Surrogate-model predictions

1. monoclinic ZrO2, F on the O sublattice adjacent to a single In atom replacing Zr: ML-estimated HSE06 (remark: shallow levels aren't counted) ε(+1/0) above the valence band maximum 0.34 eV
2. wurtzite AlN, Hf on Al's site next to Nb on Al's site: surrogate HSE06 (remark: shallow levels aren't counted) -1/-2 thermodynamic level below the CBM 0.11 eV
3. fcc Rh, Rh-site Pt with an adjacent Rh vacancy: ML-estimated r2SCAN migration barrier 1.89 eV
4. alpha-Al2O3 [R-3c], interstitial Na next to interstitial O: ML-HSE06 fixed-charge binding energy for Na_i(+1) + O_i(0) → Na_i–O_i(+1) 0.34 eV
5. InGaAs2 [P-4m2], interstitial Pt diffusion, ordered zinc-blende, charge 0: estimated r2SCAN diffusion barrier 0.49 eV
6. SnO2 [P42/mnm], migration of interstitial potassium, rutile, charge +1: estimated HSE06 activation energy for migration 0.28 eV
7. ZnO [P63mc], As migration by the interstitial mechanism, wurtzite, charge +1: ML-r2SCAN energy barrier for diffusion (excluding formation) 0.86 eV
8. cubic Y2O3 [Ia-3], F on O's site next to interstitial Co: ML-predicted HSE06 (remark: shallow levels aren't counted) energy of the -1/-2 transition above the valence band top 5.42 eV